Estimated by a model fitted to DFT

With surrogate HSE06, we obtain for the N interstitial next to substitutional Al on the Si site (N_i–Al_Si) in quartz (silicon dioxide) [P3221, no. 154] a binding energy (positive if they attract) (Al_Si(-1) + N_i(-1) → Al_Si–N_i(-2)) of -1.11 eV.
With ML-predicted HSE06, we obtain for the Co interstitial next to substitutional C on the O site (Co_i–C_O) in ordered Hf0.5Zr0.5O2 [Pc, no. 7] (modeled as an ordered alloy) a binding energy (positive if they attract) (C_O(-2) + Co_i(-1) → C_O–Co_i(-3)) of 0.33 eV.
Calculations on interstitial N next to substitutional Se on the N site (N_i–Se_N) in aluminum nitride with ML-estimated HSE06 (remark: shallow levels aren't counted) yield a transition level above valence band (+2/0) of 1.75 eV.
With ML-estimated HSE06, we obtain for the Ni interstitial next to substitutional F (Ni_i–F_Si) in silicon a binding energy (positive if they attract) (F_Si(+1) + Ni_i(0) → F_Si–Ni_i(+1)) of 0.78 eV.